Estimates for ideal, clean interfaces

compound, functional, remark, work of separation [J/m²]
orthorhombic Zn2SnO4(001) [spinel (100)] on an orthorhombic Ba3P4(110) substrate, surrogate r²SCAN+rVV10, -, 1.41
orthorhombic TaB(010) on a cubic Na3OCl(110) substrate, surrogate r²SCAN+rVV10, this method failed a lab check: work of separation, 0.87
Sn(100) on GeO2(0001) (quartz structure), surrogate r²SCAN+rVV10, this method failed a lab check: a work of adhesion's change between two substrates, 0.34
tetragonal W5Si3(101) on a tetragonal V3S(101) substrate, surrogate r²SCAN+rVV10, -, 4.35
Fd-3m ZnGa2O4(100) on I4/mmm K2UO4(001), surrogate r²SCAN+rVV10, -, 0.98
I4/mcm Nb5Ge3(110) on R3m InSe(0001), surrogate r²SCAN+rVV10, this method failed a lab check: work of separation, 1.78
P63/mmc ZrNi3(0001) on P42/nmc HfO2(100), surrogate r²SCAN+rVV10, this method failed a lab check: work of separation, 1.67
film of CoAl(110) on Sr-terminated SrMoO3(001) (cubic perovskite type), surrogate r²SCAN+rVV10, "this method has passed no lab check, and failed one on pairs that react", 1.28